Estimates, from a fitted model

# ML-estimated optical refractive index; ML-estimated highest optical phonon frequency [cm⁻¹]; ML-estimated mean atomic volume [Å³]; ML-estimated band gap [eV]; ML-estimated enthalpy of formation [eV per atom]
RbBGe2O6 = 1.7 1160 13.36 5.13 -2.22
Rb3NbF8 (rubidium niobium fluoride) = 1.4 574 17.71 5.72 -3.25
NdO(OLi) (space group P21/m) = 2.0 573 13.06 5.20 -3.12
Sc2CdTe4 = 3.1 231 30.6 0.80 -1.14
Ag3Se4Ta = 2.4 261 27.7 2.26 -0.45
CaS2O7 = 1.5 1304 15.41 8.06 -2.05
LiAlH2CO5 = 1.5 3304 9.32 7.18 -2.07
Ba2HoLa2BrO6 = 2.0 594 19.46 4.67 -3.46
Ca2Tl2O5 = 2.2 575 14.14 2.51 -1.94
KCr(SiS3)2 (space group No. 15) = 2.3 606 22.0 1.74 -1.03
ZnAlSiO4(OH) = 1.7 2017 9.67 6.51 -2.64
Rb2Ca2Cr3O12 = 1.8 982 16.59 2.41 -2.28
NaLiWO4 = 1.7 909 12.67 4.85 -2.34
(NH4)2PdCl6 (space group Fm-3m) = 1.8 2479 14.14 2.45 -0.64
Dy6AgSbS11 = 2.8 362 22.1 2.00 -1.85
SrCaV2ZnO8 = 1.9 912 13.19 3.08 -2.74
KInO2 (potassium indium oxide) = 1.9 485 14.34 3.81 -1.87
RbCdAgC3N4 = 1.6 1930 20.2 4.33 0.07
PrGdTe3 (praseodymium gadolinium telluride) = 3.5 172 31.9 0.78 -1.65
Tl2Co2S3O12 = 1.8 1212 13.64 3.74 -1.47
Cs3NdSe3O12 = 1.6 924 19.08 4.84 -1.74
Zn2Cu(AsSe4)2 = 3.0 289 24.4 1.25 -0.33
KSr0.8Pb0.2PO4 = 1.7 1057 14.63 5.12 -2.78
Li3Ba2H3B8S17 = 2.1 1671 19.93 3.40 -0.87
K7Br3O11 = 1.5 723 18.81 5.39 -1.16
CdPb2Cl6 = 2.0 240 25.8 4.33 -1.27
CaTe2O2F10 = 1.4 815 15.31 5.27 -2.37
BaSnB2O6 = 1.8 1270 12.63 4.70 -2.68
RbClO7H6 = 1.4 2942 11.50 7.41 -0.84
Sr2CaCu2HgO6 = 2.5 626 14.31 1.35 -1.96
Li2Ca3Se5O16 = 1.7 894 13.81 5.09 -1.78
CdN = 3.0 664 14.43 0.81 0.41